Estimated by a model fitted to DFT

With ML-predicted r2SCAN+rVV10, we obtain for Cmc21 Ge2ON2(110) on Cmce BaSiN2(010) a W<sub>sep</sub> of 1.09 J/m^2.

Calculations on Ta<sub>2</sub>N(11-2-1) deposited on AlO<sub>2</sub>H(100) with ML-predicted r2SCAN+rVV10 (remark: this method failed a lab check: work of separation) yield a W<sub>sep</sub> of 1.19 J/m^2.

Calculations on Cu<sub>3</sub>Au(100) deposited on Cs(100) with ML-predicted r2SCAN+rVV10 yield a W<sub>sep</sub> of 1.13 J/m^2.

Calculations on Fm-3m Fe3Al(110) on Cmcm BaPdS2(010) with ML-predicted r2SCAN+rVV10 (remark: this method failed a lab check: work of separation) yield a W<sub>sep</sub> of 1.54 J/m^2.

With ML-predicted r2SCAN+rVV10, we obtain for LiRhO<sub>2</sub>(0001) deposited on Cu<sub>3</sub>PSe<sub>4</sub>(110) a W<sub>sep</sub> of 0.49 J/m^2.

Calculations on BeTe(111)A deposited on WSe<sub>2</sub>(0001) with ML-predicted r2SCAN+rVV10 yield a W<sub>sep</sub> of 0.23 J/m^2.

Calculations on Y<sub>3</sub>Ge<sub>4</sub>(001) deposited on Ag(110) with ML-predicted r2SCAN+rVV10 yield a W<sub>sep</sub> of 1.61 J/m^2.

Calculations on LaZn(110) deposited on FePt(001) with ML-predicted r2SCAN+rVV10 yield a W<sub>sep</sub> of 3.5 J/m^2.

Calculations on B<sub>6</sub>P(0001) deposited on hexagonal MoTe<sub>2</sub>(0001) with ML-predicted r2SCAN+rVV10 yield a W<sub>sep</sub> of 0.81 J/m^2.

With ML-predicted r2SCAN+rVV10, we obtain for R32 Ni3S2(10-11) on Fddd Ag2SeO4(011) (remark: this method failed a lab check: work of separation) a W<sub>sep</sub> of 0.97 J/m^2.

With ML-predicted r2SCAN+rVV10, we obtain for Im-3m V(110) on R-3 Pd20Te7(11-20) a W<sub>sep</sub> of 4.09 J/m^2.

With ML-predicted r2SCAN+rVV10, we obtain for ZrW<sub>2</sub>(100) deposited on AlP(110) (remark: this method failed a lab check: work of separation) a W<sub>sep</sub> of 2.86 J/m^2.

Calculations on Na(110) deposited on Hf(10-11) with ML-predicted r2SCAN+rVV10 yield a W<sub>sep</sub> of 1.19 J/m^2.

With ML-predicted r2SCAN+rVV10, we obtain for BeS(100) deposited on NiTiO<sub>3</sub>(10-11) a W<sub>sep</sub> of 1.68 J/m^2.

With ML-predicted r2SCAN+rVV10, we obtain for SnO(001) deposited on CaSb<sub>2</sub>O<sub>6</sub>(10-12) a W<sub>sep</sub> of 0.71 J/m^2.

With ML-predicted r2SCAN+rVV10, we obtain for Pnnm CrB4(101) on Pa-3 SrN2O6(100) (remark: this method failed a lab check: work of separation) a W<sub>sep</sub> of 0.7 J/m^2.

With ML-predicted r2SCAN+rVV10, we obtain for Sr<sub>2</sub>SnS<sub>4</sub>(100) deposited on Sc<sub>2</sub>Te<sub>3</sub>(001) a W<sub>sep</sub> of 0.64 J/m^2.

Calculations on Fm-3m LaS(100) on Fm-3m HfC(100) with ML-predicted r2SCAN+rVV10 yield a W<sub>sep</sub> of 1.19 J/m^2.

Calculations on Fm-3m Cu(110) on P63/mmc Ru(0001) with ML-predicted r2SCAN+rVV10 yield a W<sub>sep</sub> of 3.62 J/m^2.

Calculations on Pb(110) deposited on Ti<sub>3</sub>B<sub>4</sub>(001) with ML-predicted r2SCAN+rVV10 yield a W<sub>sep</sub> of 2.06 J/m^2.

With ML-predicted r2SCAN+rVV10, we obtain for AgCuS(010) deposited on Si<sub>3</sub>Ge(110) [diamond structure (100)] a W<sub>sep</sub> of 1.77 J/m^2.

With ML-predicted r2SCAN+rVV10, we obtain for Cu(110) deposited on Sr<sub>2</sub>Si(100) (remark: this method failed a lab check: work of separation) a W<sub>sep</sub> of 1.84 J/m^2.

Calculations on TaSb<sub>2</sub>(20-1) deposited on In(110) with ML-predicted r2SCAN+rVV10 yield a W<sub>sep</sub> of 1.22 J/m^2.

With ML-predicted r2SCAN+rVV10, we obtain for YGa<sub>2</sub>(10-11) deposited on NbAs(103) a W<sub>sep</sub> of 1.82 J/m^2.